Within ML-r2SCAN+U, monoclinic LiBa₂(SeO₄)₂(OK)·K₂O (Cm) is found to have an electron band mass of 0.61 m₀. Within ML-r²SCAN, Rb2(H3PO4)(SeO4) (Pc) is found to have an electron band mass of 0.66 m₀. Within ML-r2SCAN+rVV10, triclinic C₁₃H₈FNO₃ (P-1) is found to have an electron band mass of 7.2 m₀. Within ML-r2SCAN+rVV10, K5AuSe12 (P21) is found to have an electron band mass of 1.31 m₀. MgCdSi2P4 (I-4) was studied in ML-r²SCAN, where its electron band mass equals 0.40 m₀. Within ML-r²SCAN, orthorhombic NF₄Cu(FWO₃)₂Cl (Pnma) is found to have an electron band mass of 18.9 m₀. Within ML-r²SCAN, orthorhombic BaCu₃O₄ (Cmmm) is found to have an electron band mass of 1.56 m₀. Within ML-r2SCAN+rVV10, monoclinic NaTl₂Au₃Se₄O₂ (C2/m) is found to have an electron band mass of 0.36 m₀. Within ML-r2SCAN+rVV10, Cs2CdSnF6 (R-3) is found to have an electron band mass of 0.70 m₀. Within ML-r²SCAN, AlCdCuTe2S (C2221) is found to have an electron band mass of 0.186 m₀. orthorhombic Cs₆LiZn₂Rh₂Pb₄Au (Pmm2) was studied in ML-r²SCAN, where its electron band mass equals 0.79 m₀. orthorhombic Ba₂Mg₃Sn₅F₂₀ (Cmc2₁) was studied in ML-r²SCAN, where its electron band mass equals 1.30 m₀. monoclinic Rb₂Cu₂PaSe₄ (C2/m) was studied in ML-r2SCAN+rVV10, where its electron band mass equals 4.4 m₀. Within ML-r2SCAN+rVV10, triclinic Tl₂PbZnBr₆ (P1) is found to have an electron band mass of 0.87 m₀. SrMg3Mo8O28 (R-3) was studied in ML-r²SCAN, where its electron band mass equals 15.0 m₀. Within ML-r²SCAN, Na4Ge2Si3O12 (R-3c) is found to have an electron band mass of 0.46 m₀.